Surrogate-model predictions

crystal & theory & remark & work of separation W_sep [J/m2] \\
\hline
P63mc ZnO(0001)A on R-3m NaRhO2(0001) & ML-predicted r²SCAN+rVV10 & - & 1.57 \\
Fd-3m LiGa(100) on P4/mmm TaRu(101) & ML-predicted r²SCAN+rVV10 & - & 2.81 \\
P63/mmc La(0001) on Pm-3m SmRh(110) & ML-predicted r²SCAN+rVV10 & - & 2.33 \\
film of cubic ruthenium monosilicide (100) on cubic boron phosphide (100) & ML-predicted r²SCAN+rVV10 & - & 4.69 \\
iron(110) in contact with Sr-terminated strontium molybdate(IV) (001) (cubic perovskite structure) & ML-predicted r²SCAN+rVV10 & this method has passed no lab check, and failed one on pairs that react & 1.39 \\
film of orthorhombic scandium monosilicide (001) on NaCl-type terbium nitride (100) & ML-predicted r²SCAN+rVV10 & this method failed a lab check: work of separation & 1.48 \\
film of CsCl-type ErMg(100) on tetragonal Cu2HgGeS4(001) & ML-predicted r²SCAN+rVV10 & this method failed a lab check: work of separation & 4.22 \\
F-43m BeSe(110) on I23 Bi12SiO20(110) & ML-predicted r²SCAN+rVV10 & - & 1.2 \\
film of titanium disilicide (010) (Cmcm) on tetragonal pentamolybdenum trisilicide (110) & ML-predicted r²SCAN+rVV10 & - & 4.01 \\
film of L12 NbRh3(100) on monoclinic Nb2Se(001) & ML-predicted r²SCAN+rVV10 & - & 2.56 \\
film of orthorhombic Nb3B4(001) on cubic copper tantalum sulfide (110) & ML-predicted r²SCAN+rVV10 & this method failed a lab check: work of separation & 1.82 \\
I4/mmm TiAl3(001) on C2/m Ga4GeO8(20-1) & ML-predicted r²SCAN+rVV10 & this method failed a lab check: work of separation & 1.17 \\